Output of a DFT surrogate for known or invented materials (not calculations)

Mg$_5$Rh$_6$Si (Immm); ML-r2SCAN meta-GGA; luminous transmittance T$_{lum}$ for a 10 nm thin film: 30.8 %
Ca2HfIrO6 (P21/c); ML-HSE06 hybrid DFT; index of refraction (n): 2.29
Sc$_5$TiAl$_6$ (Immm); ML-r2SCAN meta-GGA; transverse sound velocity: 3.77 km s⁻¹
K3OsNb2O9 (Cmcm); ML-r²SCAN+U shifted to the HSE06 gap; n (E ∥ c, λ = 589 nm): 3.16
Ca$_2$TiGa$_6$Au (Pmn2$_1$); ML-r2SCAN meta-GGA; 550 nm reflectance: 57.7 %
Rb$_2$Ca$_2$Si$_8$O$_{19}$ (C2), (100) surface plane; ML-r2SCAN meta-GGA; predicted band gap at the surface: 4.18 eV
CeLaNiSb (F$\bar{4}$3m); ML-r2SCAN meta-GGA; optical absorption per unit volume of a small spherical particle in water between 700 and 1350 nm: 5.99 μm²/μm³
MgSbF$_5$ (Pbcm); ML-r2SCAN meta-GGA; electron density-of-states effective mass: 1.08 m₀